ML estimates for possibly hypothetical materials (not calculations).

Compound	Functional	Remark	Estimated band gap energy by the Tauc method [eV]
amorphous Hf0.63Ba0.37O0.75N0.59	ML-r2SCAN with HSE06's shift	a learned potential made the glass; this method failed a lab check	3.2
amorphous Se76Ni24	ML-r2SCAN with HSE06's shift	a learned potential made the glass; this method failed a lab check	1.5